## CsLa(SeO4)2 (P21/c)
ML-r2SCAN results
elastic tensor component C33: 55 GPa